Machine-learning estimates, not calculations

polar orthorhombic HfO2, single Ni interstitial next to C substituting for Hf / estimated HSE06 / binding energy (positive if they attract) (Fermi level at the host's own trapped hole's level): 1.27 eV